1. Si0.883N0.117:H glass (23 at.% H, 2.014 g/cm3): ML-r2SCAN (remark: a learned potential made the glass) low-frequency dielectric constant 11.8
2. amorphous La87Zr13 oxide: ML-r2SCAN (remark: a learned potential made the glass) low-frequency dielectric constant 26.7
3. gallium zinc tin indium oxide glass (Ga0.35Zn0.23Sn0.21In0.21O1.49): ML-r2SCAN (remark: a learned potential made the glass) low-frequency dielectric constant 13.9
4. Si:H glass (38 at.% H, 1.836 g/cm3): ML-r2SCAN (remark: a learned potential made the glass) low-frequency dielectric constant 9.8
5. tantalum zirconium yttrium oxide glass (Ta0.5Zr0.36Y0.14O2.18): ML-r2SCAN (remark: a learned potential made the glass) low-frequency dielectric constant 20.7
6. Si31.6Nb3.5O50.6N14.3 glass: ML-r2SCAN (remark: a learned potential made the glass) low-frequency dielectric constant 5.71
7. amorphous Sb12W10Sc10S68: ML-r2SCAN (remark: a learned potential made the glass) low-frequency dielectric constant 13.4
8. amorphous B49Ti43Si8 oxide: ML-r2SCAN (remark: a learned potential made the glass) low-frequency dielectric constant 10.1
9. lanthanum silicon calcium oxide glass (La0.52Si0.4Ca0.08O1.66): ML-r2SCAN (remark: a learned potential made the glass) low-frequency dielectric constant 15.6
10. IGTO glass (In:Ga:Sn = 78:16:6): ML-r2SCAN (remark: a learned potential made the glass) low-frequency dielectric constant 15.5
11. boron calcium oxide glass (B0.71Ca0.29O1.355): ML-r2SCAN (remark: a learned potential made the glass) low-frequency dielectric constant 6.98
12. amorphous Zn39Ag35Zr26 oxide: ML-r2SCAN (remark: a learned potential made the glass) low-frequency dielectric constant 18.0
13. amorphous As60Ca26Zr14 oxynitride with 44% N: ML-r2SCAN (remark: a learned potential made the glass) low-frequency dielectric constant 15.0
14. S-Te-Ta glass (31 at.% Te and 27 at.% Ta, balance S): ML-r2SCAN (remark: a learned potential made the glass) low-frequency dielectric constant 19.7
15. amorphous B60Ta36Mg4 oxide: ML-r2SCAN (remark: a learned potential made the glass) low-frequency dielectric constant 9.0
16. silicon gallium tantalum oxide glass (Si0.44Ga0.32Ta0.24O1.96): ML-r2SCAN (remark: a learned potential made the glass) low-frequency dielectric constant 7.46
17. Ge-S-As glass (38 at.% S and 10 at.% As, balance Ge): ML-r2SCAN (remark: a learned potential made the glass) low-frequency dielectric constant 19.3
18. amorphous In63Ga16S11Zn10 oxide: ML-r2SCAN (remark: a learned potential made the glass) low-frequency dielectric constant 14.1
19. Ti-Pb-O glass (cation ratio Ti:Pb = 77:23): ML-r2SCAN (remark: a learned potential made the glass) low-frequency dielectric constant 31.1
20. amorphous Si65Mg35 oxynitride with 46% N: ML-r2SCAN (remark: a learned potential made the glass) low-frequency dielectric constant 8.4
21. amorphous Ge13S87: ML-r2SCAN (remark: a learned potential made the glass) low-frequency dielectric constant 4.97
22. hafnium niobium strontium oxide glass (Hf0.53Nb0.32Sr0.15O2.01): ML-r2SCAN (remark: a learned potential made the glass) low-frequency dielectric constant 18.6
23. amorphous Hf65La23Y12 oxide: ML-r2SCAN (remark: a learned potential made the glass) low-frequency dielectric constant 20.5
24. tin zirconium hafnium indium oxide glass (Sn0.72Zr0.13Hf0.11In0.04O1.98): ML-r2SCAN (remark: a learned potential made the glass) low-frequency dielectric constant 15.9
25. IGZO glass (In:Zn:Ga = 60:32:8): ML-r2SCAN (remark: a learned potential made the glass) low-frequency dielectric constant 14.9
26. titanium gallium tantalum germanium oxide glass (Ti0.45Ga0.27Ta0.2Ge0.08O1.965): ML-r2SCAN (remark: a learned potential made the glass) low-frequency dielectric constant 18.3
27. silicon niobium titanium oxide glass (Si0.48Nb0.27Ti0.25O2.135): ML-r2SCAN (remark: a learned potential made the glass) low-frequency dielectric constant 9.8
28. barium hafnium titanium niobium oxide glass (Ba0.3Hf0.28Ti0.24Nb0.18O1.79): ML-r2SCAN (remark: a learned potential made the glass) low-frequency dielectric constant 17.4
29. amorphous W44B28Na28 oxide: ML-r2SCAN (remark: a learned potential made the glass) low-frequency dielectric constant 7.6
30. zinc tungsten silicon oxide glass (Zn0.7W0.2Si0.1O1.5): ML-r2SCAN (remark: a learned potential made the glass) low-frequency dielectric constant 12.0
31. La-N-H glass (21 at.% N and 5 at.% H, balance La, 2.418 g/cm3): ML-r2SCAN (remark: a learned potential made the glass) low-frequency dielectric constant 18.4
32. silicon lanthanum titanium calcium oxide glass (Si0.48La0.31Ti0.13Ca0.08O1.765): ML-r2SCAN (remark: a learned potential made the glass) low-frequency dielectric constant 12.7